Surrogate-model predictions for possibly hypothetical materials.

Q: What does ML-r²SCAN give for Li₂Si₂O₅ (space group Imm2)?
A: The bulk modulus B0 is 72 GPa.

Q: What does ML-r2SCAN+D3 give for amorphous As18Sb3Se66Te13 (remark: a learned potential made the glass)?
A: The ΔE_form is 0.03 eV per atom.

Q: What does ML-r2SCAN+rVV10 give for LuLi₃I₆ (space group C2)?
A: The enthalpy of formation is -1.45 eV per atom.

Task: estimate the ML-r²SCAN result for RbC2F7O6 (space group P-1).
Answer: ε(0) 3.77